monoclinic Ge2Te2OsRu (space group P21/c) by ML-DFT (r2SCAN) => e⁻ polaron eff. mass 0.7 mₑ
tetragonal Ga4SnAs2Se (space group I-42m) by ML-r2SCAN+rVV10 and r2SCAN => e⁻ polaron eff. mass 0.04 mₑ
rhombohedral Ba2La4Ti5O18 (space group R3m) by ML-DFT (r2SCAN) => e⁻ polaron eff. mass 6 mₑ
monoclinic RbCu2ICl2 (space group P21) by ML-r2SCAN+rVV10 and r2SCAN => e⁻ polaron eff. mass 0.6 mₑ